formula, symmetry, system, method, result
Pb(111) on LiCl(110) (rock salt structure), -, -, ML-r2SCAN+rVV10 with HSE06 band edges, Schottky barrier Φn 3.79 eV
K3CrTeSBr13, P21/c, temperature: 300, ML-r2SCAN+rVV10, "lattice contribution to the thermal conductivity at 300 K (directional average, single isotope per element, r2SCAN + BTE) 0.280 W/mK"